Estimates, from a fitted model

For each compound: ML-estimated volume per atom V₀ [Å³]; ML-estimated polycrystalline bulk modulus [GPa]
Sr3SiSeI9OF5 is 30.2, 21.7
LiMgAsH2O5 is 10.56, 52
C5H10Cl2F2 is 10.71, 8.7
Bi6Br3O7F is 18.67, 53
Br5GeNaSr is 31.2, 19.0
Bi2SF4 is 16.35, 44.4
V3Sr5F is 32.9, 25.3
La4Te11W4 is 28.3, 56
Cs3Hf4F19 is 16.88, 25.1
Na4Be3As3ClO12 (P-43n) is 13.66, 60
TiAs2Cd4Br3Cl4 is 27.0, 25.7
La2Co5F21 is 13.38, 48.5
C7H4N3OLi is 10.42, 16.5
MgZrF6 is 15.60, 54
K2S2BrO7 is 16.98, 21.8
VSO3F (P2_1/c) is 13.09, 30.4